Estimates, from a fitted model

Columns: ML-estimated melting point [K]; ML-estimated Young's modulus [GPa]; ML-estimated Debye characteristic temperature [K]
EuHgGeTe4 = 941, 32.7, 141
Rb3SmBr6 = 1002, 16.0, 125
NMn2 = 1545, 220, 493
CrO (chromium(II) oxide) = 2310, 161, 513
La8Eu2SiO16 = 2224, 131, 358
BrO = 270, 14.8, 139
EuI3 (europium(III) iodide) = 841, 22.1, 116
Ir5W = 2708, 536, 408
BaZn2Ga2N4 = 1637, 186, 440
Ba2Tl4SiTe6 = 994, 28.4, 119
Ni2Sn = 1326, 138, 309
CrCl5 = 333, 13.2, 162
Sn3W [P63/mmc] = 1271, 126, 235
In3Pb2Se2 = 704, 40.5, 145
FeHg = 1066, 97, 211
TlCrO2 = 1579, 128, 320
LiW3Mo3PSe15 = 1310, 61, 214
KCaBr3 = 916, 24.2, 176
Pd2SO5 = 1020, 51, 268
CrLi(PS3)2 = 1034, 35.0, 258
RbLuH4 = 971, 41.3, 248
Gd2CBr2 = 1444, 52, 209
Bi2Sb = 645, 42.6, 141
GeC2S2N2 [P-1] = 492, 18.0, 205
PtBr4 = 510, 22.4, 126
N4H4Ir = 560, 53, 323
LiTlNi2 = 1117, 94, 250
InPtGe = 1100, 95, 225
SeF4 = 250, 17.9, 184
Ni2Ge (dinickel germanide) = 1310, 135, 339
Mg2V [P63/mmc] = 1213, 87, 387
CsAsCSe [Pnma] = 636, 14.0, 119